Estimated by a model fitted to DFT

compound & theory & remark & work of separation [J/m²] \\
\hline
Be(0001) on a thortveitite-structured Y2Si2O7(110) substrate & ML-r²SCAN+rVV10 & this method failed a lab check: a work of adhesion's change between two substrates & 0.92 \\
P4/nmm LaOF(100) on R-3m CuGaO2(01-12) & ML-r²SCAN+rVV10 & - & 0.84 \\
P21/m TiS3(10-1) on Pmmm KAuO2(011) & ML-r²SCAN+rVV10 & - & 0.48 \\
YGa2(10-11) with a CuAu3(100) overlayer & ML-r²SCAN+rVV10 & - & 2.77 \\
NiAl(110) with an Ag(100) overlayer & ML-r²SCAN+rVV10 & - & 2.39 \\
PtS2(0001) with a cubic TaN(100) overlayer & ML-r²SCAN+rVV10 & this method failed a lab check: work of separation & 1.62 \\
Ta2Si(211) with a VH2(111) overlayer & ML-r²SCAN+rVV10 & - & 3.19 \\
SmRh(110) with an YbIn(110) overlayer & ML-r²SCAN+rVV10 & - & 2.04 \\